Estimated by a model fitted to DFT

the monoclinic TaAs<sub>2</sub>(10-1)/fcc Ni(100) interface was studied in estimated r2SCAN+rVV10, where its W<sub>sep</sub> equals 3 J/m2. the cubic PtSn<sub>2</sub>(111)/cubic BaO(100) interface was studied in estimated r2SCAN+rVV10 (remark: this method failed a lab check: work of separation), where its W<sub>sep</sub> equals 0.8 J/m2.